| Compound | Space group | System | Theory | Result |
|---|---|---|---|---|
| Sr2Sc2O5 | C2, #5 | (100) facet | ML-RPBE | adsorption energy of CO calculated with the RPBE functional -0.7 eV |
| Ca3Pd3In | Cmcm, #63 | (221) facet | an ML model of the study of adsorption in HSE06 (starting from r²SCAN's structures) | DFT-HSE06 adsorption energy of atomic hydrogen -0.5 eV |
| Sc3Ru4La | Im-3m, #229 | (110) facet | ML-RPBE | RPBE-calculated nitrogen adsorption energy ΔE_N* -1.7 eV |
| ZrO2 | P4_2/mnm, #136 | (100) facet | ML-RPBE | RPBE-calculated carbon adsorption energy ΔE_C* 4.8 eV |
| Ca3SiP | Fmmm, #69 | (131) facet | ML-r2SCAN meta-GGA | meta-GGA (r2SCAN) adsorption energy for *H -0.7 eV |
| Hf3B2 | R-3m, #166 | (01-15) facet | ML-RPBE | adsorption energy of COOH calculated with the RPBE functional -2.4 eV |
| Er3Mo2Co7 | R-3m | (0001) surface | ML-RPBE | RPBE-calculated oxygen adsorption energy ΔE_O* -1.5 eV |
| RbLiMoO4 | Cc, #9 | (22-1) facet | an ML model of the study of adsorption in HSE06 (starting from r²SCAN's structures) | energy of adsorption of CO from the Heyd–Scuseria–Ernzerhof (HSE06) functional -0.2 eV |
| Na2Tl2IrO6 | C2/m, #12 | (201) facet | an ML model of the study of adsorption in HSE06+D4 (starting from r²SCAN's structures) | OH adsorption energy (HSE06+D4) 0.9 eV |
| Mg4ZrTi3 | P3m1, #156 | (11-20) facet | ML-RPBE | adsorption energy of CH3 calculated with the RPBE functional 0.2 eV |
| Ti4MoN4 | I4/m, #87 | (110) facet | ML-RPBE | adsorption energy of CH3 calculated with the RPBE functional 0.2 eV |
| Fe2Ir | Cmcm, #63 | (010) facet | ML-RPBE | RPBE-calculated sulfur adsorption energy ΔE_S* -1.9 eV |